Properties predicted by machine learning for known or invented materials (not simulated directly).

SrLiHgIrSe2F6 [C2/c] by ML-DFT (r2SCAN) -> estimated band gap E_g 1.49 eV
monolayer GeS on Pd(100) by ML-r²SCAN+rVV10 -> energy per unit area to separate the interface into unrelaxed slabs 2.96 J/m^2